Machine-learning estimates, not calculations

HgCdTe2(001) (P-4m2) [zincblende (100)] deposited on RbF(100) (Fm-3m) by ML-r2SCAN+rVV10 -> work of separation 0.24 J/m²
BaAgP(10-10) (P63/mmc) deposited on InP(110) (F-43m) by ML-r2SCAN+rVV10 -> work of separation 0.75 J/m²